Machine-learning estimates, not calculations

P42/n Hf3Ge(100) on Pnma Cr3C2(001) was studied in ML-predicted r2SCAN+rVV10, where its work of interfacial separation equals 4.4 J m-2.
Within ML-predicted r2SCAN+rVV10, Tl(0001) on a TiSe$_{2}$(0001) substrate is found to have a work of interfacial separation of 0.7 J m-2.
Within ML-predicted r2SCAN+rVV10, tetragonal GeO$_{2}$(101) on a RbH(100) substrate is found to have a work of interfacial separation of 0.6 J m-2.
Within ML-predicted r2SCAN+rVV10, TiAl$_{3}$(101) on a FeSn(0001) substrate is found to have a work of interfacial separation of 3.4 J m-2.
Within ML-predicted r2SCAN+rVV10, I41/a CaWO4(001) on R-3m B6O(01-12) is found to have a work of interfacial separation of 2.3 J m-2.
MgAu(111) on an Ag$_{3}$Sn(100) substrate was studied in ML-predicted r2SCAN+rVV10, where its work of interfacial separation equals 1.7 J m-2.
Within ML-predicted r2SCAN+rVV10, TiAlN$_{2}$(001) [rock salt (100)] on a Sn(101) substrate is found to have a work of interfacial separation of 1.4 J m-2.
Within ML-predicted r2SCAN+rVV10, HfMo$_{2}$(100) on a Si$_{3}$Ge(112) [diamond structure (110)] substrate (remark: this method failed a lab check: work of separation) is found to have a work of interfacial separation of 4.6 J m-2.
Within ML-predicted r2SCAN+rVV10, TiRe(100) on a LaCd(110) substrate is found to have a work of interfacial separation of 3.3 J m-2.
Within ML-predicted r2SCAN+rVV10, Ir$_{3}$Ge$_{7}$(110) on a β-Co(100) substrate is found to have a work of interfacial separation of 3.4 J m-2.
Within ML-predicted r2SCAN+rVV10, Mg(0001) on a trigonal GeO$_{2}$(10$\bar{1}$0) substrate (remark: this method failed a lab check: work of separation) is found to have a work of interfacial separation of 2.8 J m-2.
Within ML-predicted r2SCAN+rVV10, Sb(0001) on a Ta$_{2}$C(01$\bar{1}$1) substrate is found to have a work of interfacial separation of 1.4 J m-2.
Within ML-predicted r2SCAN+rVV10, Cs(100) on a Fe$_{3}$Al$_{2}$Si$_{3}$(001) substrate (remark: this method failed a lab check: work of separation) is found to have a work of interfacial separation of 1.3 J m-2.
Within ML-predicted r2SCAN+rVV10, FeAl$_{3}$Si$_{2}$(001) on a LaRh(010) substrate is found to have a work of interfacial separation of 2.4 J m-2.
Within ML-predicted r2SCAN+rVV10, P63/mmc Ti(10-10) on I4/mmm WSi2(101) is found to have a work of interfacial separation of 4.5 J m-2.
Within ML-predicted r2SCAN+rVV10, NiAs(10$\bar{1}$1) on an YSi(010) substrate is found to have a work of interfacial separation of 2.8 J m-2.